Compound & Space group & Case & Method & Remark & Result \\
\hline
K2MoS2 & Cmcm & (100) surface & ML-r2SCAN & - & surface formation energy 0.23 J m-2 \\
ZnInNS & Pmn2$_{1}$, No. 31 & (120) slab & ML-r2SCAN+rVV10 & - & ionization potential (IP) 5.75 eV \\
Ti3InB2 & P63/mmc & In and Ti on each other's sites, charge: 0 & ML-r2SCAN & - & E$_{f}$ (close antisite pair) 3.57 eV \\
film of Cu(111) [Fm-3m] on Bi$_{2}$Se$_{3}$(0001) [R-3m] & - & - & ML-r2SCAN+rVV10 & this method failed a lab check & work of separation 0.97 J m-2 \\
RuB$_{3}$ & P6$_{3}$/mmc, No. 194 & - & ML-r2SCAN & - & shear elastic modulus 154 GPa \\
In$_{6}$P$_{2}$W$_{7}$Se$_{15}$S$_{7}$ & Pmna, No. 53 & Se-on-In antisite (SeIn) & ML-r2SCAN with HSE06 band edges & further charges may be stable & (+1/0) defect level above the top of the valence band 0.38 eV \\
(V,Sr)O$_{x}$-inserted amorphous SiO$_{2}$/HfO$_{2}$ (inserted cations: 50% V, 50% Sr) & - & - & ML-r2SCAN & a learned potential made the glass; this method failed a lab check; the HfO2 is largely crystalline & V$_{t}$ shift -0.637 V \\
film of Xe(111) [Fm-3m] on FeAl$_{6}$(001) [Cmcm] & - & - & ML-r2SCAN+rVV10 & this method failed a lab check & work of separation 0.18 J m-2 \\
Ba$_{3}$Sr$_{9}$Mn$_{3}$Sn$_{8}$S$_{19}$ & Cm, No. 8 & - & ML-r2SCAN+rVV10 & - & conduction-band effective mass 0.58 m0 \\
Na$_{4}$TlF$_{7}$ & F-43m, No. 216 & - & ML-r2SCAN & - & conduction-band effective mass 0.81 m0 \\
amorphous tantalum-silicon-arsenic-tellurium (11 at.% Ta, 6 at.% Si, 6 at.% As and 77 at.% Te) & - & - & ML-r2SCAN+rVV10 & a learned potential made the glass & modulus of elasticity 20.8 GPa \\
Os(0001) in contact with Al-ended Ti$_{2}$AlN(0001) & - & - & ML-r2SCAN+rVV10 & this method failed a lab check & work of separation 4.78 J m-2 \\
GaSb/Zn$_{0.875}$Cd$_{0.125}$S$_{0.1875}$Se$_{0.8125}$ heterojunction grown on Si$_{0.25}$Ge$_{0.75}$(001) & - & - & ML-HSE06 + spin-orbit coupling & this method failed a lab check & VBO (first layer relative to the second layer) 2.03 eV \\
Nb3Tl & Pm-3n & (100) surface & ML-r2SCAN & - & work function Φ 3.93 eV \\
Al(001) on La2SiO5(100) (X1 oxyorthosilicate structure) & - & - & ML-r2SCAN+rVV10 & this method failed a lab check & work of separation 1.03 J m-2 \\
Ti$_{2}$Ta$_{4}$Nb & P-1, No. 2 & (102) slab & ML-r2SCAN & - & work function Φ 4.45 eV \\
Sr$_{2}$Si(100) [Pnma]/SrZn$_{2}$P$_{2}$(0001) [P-3m1] junction & - & - & ML-r2SCAN+rVV10 with HSE06 band edges & - & VBO (film relative to the substrate) 0.35 eV \\
CaMg$_{3}$NiZn & P6/mmm, No. 191 & - & ML-r2SCAN & - & unscreened plasma frequency 4.80 eV \\
Ti$_{2}$NbMo$_{2}$ & R-3m, No. 166 & - & ML-r2SCAN & - & incompressibility 176 GPa \\
Y2LaCrTe6 & P21/c & - & ML-r2SCAN & - & incompressibility 50.5 GPa \\
CaPtSiO$_{5}$ & P-1, No. 2 & - & ML-HSE06 & - & optical permittivity ε$_{opt}$ 4.48 \\
CaFe2O4-type SrSc$_{2}$O$_{4}$ & - & F atom occupying an O lattice site (FO) & ML-HSE06 & further charges may be stable & (+1/0) defect level above the top of the valence band 5.07 eV \\
U$_{4}$Cu$_{2}$S & Pbam, No. 55 & - & ML-r2SCAN & - & estimated bandgap energy 0.00 eV \\
La$_{3}$BCCl$_{3}$ & P2$_{1}$/m, No. 11 & (001) slab & ML-r2SCAN+rVV10 & - & surface formation energy 0.35 J m-2 \\
Sc$_{2}$Ir$_{3}$Sn & P6$_{3}$/mmc, No. 194 & - & ML-PBEsol & - & electrical resistivity at 300 K 69 uOhm cm \\
Li$_{9}$Mg$_{4}$Zn$_{3}$Ga$_{8}$ & Pmmn, No. 59 & - & ML-PBEsol + spin-orbit coupling & - & electrical resistivity at 300 K 16.1 uOhm cm \\
ScGe$_{3}$W$_{2}$ & P4/n, No. 85 & - & ML-revTPSS & - & estimated bandgap energy 0.00 eV \\
FeSnBi$_{2}$I$_{2}$Cl$_{9}$ & P1, No. 1 & - & ML-r2SCAN+U+rVV10 & - & ΔH$_{f}$ -0.97 eV atom⁻¹ \\
Na$_{2}$ScNpTe$_{4}$ & P2/m, No. 10 & - & an ML model of an optimally tuned hybrid with spin-orbit coupling & - & estimated bandgap energy 1.34 eV \\
amorphous Al-Si-P-O (cation ratio Al:Si:P = 48:44:8) & - & - & ML-r2SCAN+rVV10 & a learned potential made the glass & ρ 2.53 g cm⁻³ \\
Hf$_{3}$P & Pnma, No. 62 & (110) slab & ML-PBEsol & - & work function Φ 3.78 eV \\
HgBa$_{2}$Te$_{2}$Se & Cmc2$_{1}$, No. 36 & - & ML-r2SCAN+rVV10 & - & conduction-band effective mass 0.256 m0 \\